Machine-learning estimates, not calculations

## AlAs (110) [F-43m] with a ZrGeTe₄ (010) [Cmc2₁] overlayer
estimated r2SCAN+rVV10 results
separation work: 0.35 J/m²

## Cu₃Sn (001) [Pmmn] with a NiB (010) [Cmcm] overlayer
estimated r2SCAN+rVV10 results
separation work: 2.2 J/m²

## C2/c GdNbO4(22-1) on Cmce FeSi2(010)
estimated r2SCAN+rVV10 results
separation work: 1.06 J/m²

## MgPdF₆ (01-12) [R-3] with a ZnSiN₂ (010) [Pna2₁] overlayer
estimated r2SCAN+rVV10 results
separation work: 1.66 J/m²

## Cu (100) [Fm-3m] with a TmMg (110) [Pm-3m] overlayer
estimated r2SCAN+rVV10 results
separation work: 3.02 J/m²

## BaTiO₃ (110) [P4mm] with a TiAl (101) [P4/mmm] overlayer
estimated r2SCAN+rVV10 results
remark: this method failed a lab check: work of separation
separation work: 2.07 J/m²

## NiS (02-21) [R3m] with a RuAl (110) [Pm-3m] overlayer
estimated r2SCAN+rVV10 results
separation work: 2.79 J/m²

## LuS (100) [Fm-3m] with a Hf (0001) [P6₃/mmc] overlayer
estimated r2SCAN+rVV10 results
separation work: 2.22 J/m²

## P-6m2 MoP(10-10) on Fm-3m NbN(100)
estimated r2SCAN+rVV10 results
separation work: 3.14 J/m²

## CuPd (110)–TiC (110) interface
estimated r2SCAN+rVV10 results
remark: this method has passed no lab check, and failed one on pairs that react
ideal work of separation (W_sep): 3.8 J/m²

## TiRu (100) [Pm-3m] with a Pd₂Ge (10-10) [P-62m] overlayer
estimated r2SCAN+rVV10 results
separation work: 4.24 J/m²

## Ba₂CaWO₆ (110) [I4/m] with a Ge (100) [Fd-3m] overlayer
estimated r2SCAN+rVV10 results
separation work: 1.34 J/m²

## YSi (010) [Cmcm] with a TiGe₂ (111) [Fddd] overlayer
estimated r2SCAN+rVV10 results
separation work: 2.13 J/m²

## Nb (100) [Im-3m] with a Pd₃S (110) [Cmcm] overlayer
estimated r2SCAN+rVV10 results
separation work: 4.74 J/m²

## IrO₂ (100) [P4₂/mnm] with a CaTi₂O₄ (021) [Cmcm] overlayer
estimated r2SCAN+rVV10 results
separation work: 4.71 J/m²

## Pm-3m TiIr3(110) on R-3m RbSmO2(10-14)
estimated r2SCAN+rVV10 results
remark: this method failed a lab check: work of separation
separation work: 1.54 J/m²